Estimated by a model fitted to DFT

Within ML-predicted r2SCAN+rVV10, B2 TbZn(110) on top of Mn5Si3-type Y$_{5}$Si$_{3}$(10-10) is found to have an ideal work of separation of 2.35 J/m². R-3 NiTiO3(0001) on P63/mmc SrCuAs(0001) was studied in ML-predicted r2SCAN+rVV10, where its ideal work of separation equals 2.09 J/m². Within ML-predicted r2SCAN+rVV10, monoclinic barium orthotitanate (10-1) on top of cubic indium arsenide (110) is found to have an ideal work of separation of 1.01 J/m². Pm-3m ScF3(110) on Fm-3m MgO(100) was studied in ML-predicted r2SCAN+rVV10, where its ideal work of separation equals 0.5 J/m².